Estimates for ideal, clean interfaces

B2 ThTe(110)/cubic Li2Te(111) interface by estimated r2SCAN+rVV10 (remark: this method failed a lab check: work of separation) => work of separation 0.7 J/m²